Estimates, from a fitted model

# ML-estimated shear modulus [GPa]; ML-estimated thermal expansion coefficient [10⁻⁶/K]; ML-estimated atomic volume [Å³/atom]
Y2Se3 is 26 10 27.8
Nb2C is 110 6.3 13.89
Ta0.25Nb0.75C0.99 is 210 7.4 11.01
NiMo2 is 100 8 13.94
GdV2 is 26 7.8 19.24
CaY2O4 is 68 11 13.82
Be2SeO4 is 38 17 11.41
Al2GaBAs4 is 51 5.6 20.3
Mg0.1Os0.9 is 200 6.1 14.23
Fe2.925Ca0.081Mg0.069Al1.9Si2.3Ti0.7O12 is 90 5.6 9.90
V0.84Al0.16 is 61 9 13.98
Cr0.97P0.03 is 120 8 11.85
FeH2 is 71 17 6.18
Li3YbCo2F10 is 35 17 11.11
Cr2ReSbO8 (P42/mnm, no. 136) is 100 5.6 10.74
Cr2TlC (P63/mmc, no. 194) is 63 13 13.11